Surrogate-model predictions

Within surrogate r2SCAN+rVV10, a Mo2N(001) (I4_1/amd)/V3B4(110) (Immm) junction is found to have an interface separation energy of 4.54 J/m².
Within surrogate r2SCAN+rVV10, a Nb3B2(111) (P4/mbm)/Ir2P(111) (Fm-3m) junction is found to have an interface separation energy of 4.48 J/m².
Within surrogate r2SCAN+rVV10, Pm-3m MgAu(111) on Fm-3m Ca(111) is found to have an interface separation energy of 2.16 J/m².
Within surrogate r2SCAN+rVV10, P4/mmm CoPt(100) on P63/mcm Zr5Si3(0001) is found to have an interface separation energy of 4.43 J/m².
a Cu3TaS4(100) (P-43m)/SnO(001) (P4/nmm) junction was studied in surrogate r2SCAN+rVV10, where its interface separation energy equals 0.73 J/m².
Within surrogate r2SCAN+rVV10, C2/m Ga2O3(100) on Pbca PdSe2(001) is found to have an interface separation energy of 0.45 J/m².
a ScRh3(111) (Pm-3m)/La2Pd2O5(110) (P4_2/m) junction was studied in surrogate r2SCAN+rVV10 (remark: this method failed a lab check: work of separation), where its interface separation energy equals 2.08 J/m².
Within surrogate r2SCAN+rVV10, P63/mmc TiSe(10-10) on R-3m ScAlCO(01-12) (remark: this method failed a lab check: work of separation) is found to have an interface separation energy of 0.45 J/m².
Within surrogate r2SCAN+rVV10, an YP(100) (Fm-3m)/Ru(0001) (P6_3/mmc) junction is found to have an interface separation energy of 2.65 J/m².
I4/mcm Mo2B(101) on Pm-3m NbO(100) was studied in surrogate r2SCAN+rVV10, where its interface separation energy equals 4.3 J/m².
a DyH2(111) (Fm-3m)/Ni3C(11-23) (R-3c) junction was studied in surrogate r2SCAN+rVV10, where its interface separation energy equals 2.95 J/m².
a PdHg(111) (P4/mmm)/MoTe2(001) (P2_1/m) junction was studied in surrogate r2SCAN+rVV10, where its interface separation energy equals 1.03 J/m².